Estimates for ideal, clean interfaces

We ran estimated r2SCAN+rVV10 on WC (101̄0) on top of RhTe (101̄0) and found that its work per unit area to separate the interface into two free surfaces is 2.16 J/m2. We ran estimated r2SCAN+rVV10 on IrGe (011) on top of TlBr (100) (remark: this method failed a lab check: work of separation) and found that its work per unit area to separate the interface into two free surfaces is 0.7 J/m2.